Estimates for ideal, clean interfaces

P63mc ZnO(11-20) on Pnma Sr2Sn(100)
functional: ML-estimated r2SCAN+rVV10
work of separation: 1.57 J/m²

hexagonal HfB₂(0001)/SnSe(100) [Pnma]
functional: ML-estimated r2SCAN+rVV10
remark: this method failed a lab check: work of separation
work of separation: 2.45 J/m²

tetragonal YSi₂(001)/cubic TiTc(100)
functional: ML-estimated r2SCAN+rVV10
work of separation: 4.68 J/m²

cubic K₂PtCl₆(100)/rhombohedral BaSiF₆(101̄0)
functional: ML-estimated r2SCAN+rVV10
work of separation: 0.47 J/m²

P4/mmm TaRu(101) on Pnma GdGaO3(100)
functional: ML-estimated r2SCAN+rVV10
remark: this method failed a lab check: work of separation
work of separation: 2.83 J/m²

orthorhombic Co₂Si(101)/rhombohedral SrSn₂As₂(0001)
functional: ML-estimated r2SCAN+rVV10
work of separation: 1.89 J/m²

tetragonal Mo₅Si₃(101)/orthorhombic SiS₂(100)
functional: ML-estimated r2SCAN+rVV10
remark: this method failed a lab check: work of separation
work of separation: 1.17 J/m²

monoclinic Cu₂GeSe₃(010)/monoclinic Cu₂SiSe₃(010)
functional: ML-estimated r2SCAN+rVV10
work of separation: 1.08 J/m²